formula & space group & case & theory & remark & result \\
\hline
hexagonal B$_{2}$O$_{3}$ (boric oxide) & P6$_{3}$, #173 & neutral oxygen vacancy, O-rich conditions & ML-r2SCAN & - & E$_{f}$ 6.47 eV \\
amorphous Al58Si42 oxynitride with 15% N & - & - & ML-r2SCAN with HSE06's shift & a learned potential made the glass; this method failed a lab check & predicted optical gap E$_{opt}$ from Tauc extrapolation 5.66 eV \\
a-Y$_{2}$O$_{3}$-ZrO$_{2}$-TiO$_{2}$ (molar ratio 40.8:56.3:2.8) & - & - & ML-r2SCAN & a learned potential made the glass & low-frequency dielectric constant 20.8 \\
β-Ga$_{2}$O$_{3}$ (100) contacted by ScAu & - & - & ML-r2SCAN & - & areal energy density of the interface -3.99 J m-2 \\
Re (0001)–KCl (001) interface & - & - & ML-r2SCAN+rVV10 with HSE06 band edges & - & electron Schottky barrier 2.78 eV \\
amorphous As21Te79 & - & - & ML-r2SCAN with HSE06's shift & a learned potential made the glass; this method failed a lab check & predicted optical gap E$_{opt}$ from Tauc extrapolation 0.59 eV \\
Sc in Cu at 550 K & - & - & ML-r2SCAN & - & grain boundary segregation free energy -0.83 eV \\
tetragonal diarsenic pentoxide & - & silicon incorporated on the arsenic sublattice & ML-HSE06 & further charges may be stable & (0/-) thermodynamic transition level above the valence band edge 0.76 eV \\